Estimates, from a fitted model

# ML-estimated band-gap energy [electronvolts]
RbZn₀.₄Cd₃.₆As₃ | 0.56
K2ZrF2(SeO3)2 | 4.77
YbO66 | 3.10
Na0.97K0.03TmO2 | 6.21
Cs3Sb1.81Bi0.19Cl9 | 2.87
Zn₀.₉₉Ga₀.₀₁As₀.₀₄Se₀.₉₆ | 2.46
GaK₃P₂ | 1.48
CdGd₂Se₄ | 1.90
AgGa₀.₈In₀.₂Se₂ | 1.66
trigonal Tb₂O₂Se₀.₈S₀.₂ (space group P3̄m1) | 3.40
B₂F₂Fe₂O₆Sn | 2.99
Sr2ZnP2 | 1.68
aluminium tungstate (Al₂W₃O₁₂) | 4.72
Gd0.9Sm0.1BSb2O8 | 3.51
Ir₂Se₃Si₃ | 1.10
Tl₃Sb₂Cl₄.₄₂I₄.₅₈ | 2.27
Ca₂LiO₁₀Ta₃ | 4.20
NbGaPb1.8Ba0.2O6 (space group R3m) | 3.40
RbEu0.85Pr0.15S2 | 1.91
In₀.₁₂Ga₀.₈₈As₀.₈N₀.₂ | 0.95
Cl₆Hg₃Te₂Zr | 2.70
Bi₂CuLiSe₄ | 0.50
Sr2Tm4IrOsO12 | 1.17
BaAl0.6Ga0.4H5 | 3.50
AgBr₆InRb₂ | 2.41
CuGa₀.₂₁Al₀.₇₉O₂ | 3.19
Pb₀.₁₆La₁.₈₄O₃ | 4.53
PbSiSNCl₀.₉₅Br₀.₀₅ | 2.83
Sc₁.₉Al₀.₁O₃ | 6.21
Cr₀.₉₈AgSn₀.₀₂Se₂ | 0.52
Bi₃O₁₂Y₅ | 2.97
Mn1.9Cu1.1TeO6 | 1.83